Estimates from a network trained on simulations for real and hypothetical materials:

compound	theory	remark	electron barrier [eV]
LaSe on 6H-SiC(000-1)	ML-r2SCAN with HSE06 band edges	this method failed a lab check	2.63